| Compound | Space group | Theory | Interband contribution to ε_2 at 2 eV |
|---|---|---|---|
| Sr2Zn19Rh6W | I41/amd | ML-r²SCAN | 17.6 |
| Hf2InB2 | Pbam | ML-r²SCAN | 19.4 |
| palladium tin antimonide Pd₅SnSb | No. 123 | ML-r²SCAN | 17.9 |
| Au-Zn-Ga compound Au₅ZnGa₄ | No. 123 | ML-r²SCAN | 20.3 |
| La-Cu-Sr compound La₂Cu₇Sr₃ | No. 87 | ML-r²SCAN | 11.0 |
| B₂BeIrS₆ | No. 148 | ML-r²SCAN | 2.26 |
| strontium palladium bismuth arsenide SrPd₄BiAs₂ | No. 123 | ML-r²SCAN | 11.2 |
| Y-Sc-Ag-Ir compound Y₄Sc₉Ag₉Ir₂ | No. 155 | ML-r²SCAN | 13.7 |
| Sc-Cu-Pd-Pt compound Sc₅Cu₅Pd₄Pt₆ | No. 13 | ML-r²SCAN | 22.4 |
| NiGeSn4 | R-3 | ML-r²SCAN | 32.7 |
| Ti6Fe2Ir | Immm | ML-r²SCAN | 28.1 |
| nickel tin arsenide Ni₂SnAs | No. 187 | ML-r²SCAN | 14.5 |
| platinum arsenide PtAs₄ | No. 125 | ML-r²SCAN | 21.5 |
| Ce-Cu-Zn compound CeCuZn | No. 189 | ML-r²SCAN | 19.0 |
| Hf2Zr2Nb2Fe5B4Os5 | I-4 | ML-r²SCAN | 25.9 |
| Sc-Ir-Zn compound ScIr₃Zn₂ | No. 194 | ML-r²SCAN | 22.0 |
| Mn-Nb-V-Ru compound Mn₈Nb₅V₁₅Ru₁₂ | No. 1 | ML-r²SCAN | 36.5 |
| zinc copper gold arsenide Zn₂CuAu₃As₄ | No. 115 | ML-r²SCAN | 14.6 |
| W-Mo-Sn compound W₅Mo₆Sn | No. 71 | ML-r²SCAN | 30.3 |
| La₃Sc₂₁B₈PdAu₇ | No. 221 | ML-r²SCAN | 16.4 |
| terbium nickel silicide Tb₂NiSi₃ | No. 194 | ML-r²SCAN | 20.6 |
| Sn-Rh-In compound SnRhIn₄ | No. 140 | ML-r²SCAN | 29.4 |
| ScNiGa | C2/m | ML-r²SCAN | 16.6 |
| BiPSe | No. 156 | ML-r²SCAN | 19.5 |
| Hf-Pd-Pt compound HfPdPt₆ | No. 123 | ML-r²SCAN | 26.9 |
| titanium molybdenum nitride Ti₁₁Mo₅N₁₅ | No. 198 | ML-r²SCAN | 15.6 |
| calcium palladium antimonide Ca₂Pd₅Sb | No. 55 | ML-r²SCAN | 17.9 |
| Au4Cu7Bi6 | Pmc21 | ML-r²SCAN | 27.3 |
| Ca6Sc3Al6VMo6 | P4/mbm | ML-r²SCAN | 19.2 |
| lanthanum scandium nickel boride LaScNi₈B₂ | No. 191 | ML-r²SCAN | 24.5 |
| Sc4Ir3Rh | P4/mmm | ML-r²SCAN | 10.1 |
| Ti2Pd3Sb | C2/m | ML-r²SCAN | 20.8 |